Values estimated by a neural network for possibly hypothetical materials.

Q: What does ML-r²SCAN give for the (11-2) surface of F$_{5}$NaRu [C2/c]?
A: The predicted E$_{g}$,surf is 0.49 eV.

Task: estimate the ML-r²SCAN result for Co$_{2}$Hf$_{2}$Ru [Immm].
Answer: paramagnetic Curie temperature θ$_{p}$ 337 K

Task: estimate the ML-r²SCAN+rVV10 result for a film of hexagonal NbSe$_{2}$ (0001) on trigonal CaZn$_{2}$As$_{2}$ (10-11).
Answer: shortest distance across the interface 2.62 Å

Q: What does ML-r²SCAN give for AgAlMg$_{2}$S$_{4}$ [I-42m]?
A: The max. longitudinal piezo coefficient d is 5.3 pC/N.